| compound | functional | remark | electron barrier from the first layer into the second [eV] |
|---|---|---|---|
| GaAsP (P content 18.75%)/AlGaAs (Al content 93.75%) heterostructure, pseudomorphic on In0.375Ga0.625As(001) | ML-HSE06 with spin–orbit coupling | this method failed a lab check | 0.2 |
| AlAs/Zn0.5625Cd0.4375S0.875Te0.125 on ZnTe(001) | ML-HSE06 with spin–orbit coupling | this method failed a lab check | -0.4 |
| InPSb (Sb content 12.5%)/InAlAs (In content 25%) heterostructure, pseudomorphic on GaAs(110) | ML-HSE06 with spin–orbit coupling | this method failed a lab check | 0.4 |
| ZnTe/MgSe heterostructure, pseudomorphic on AlSb(110) | ML-HSE06 with spin–orbit coupling | this method failed a lab check | -0.4 |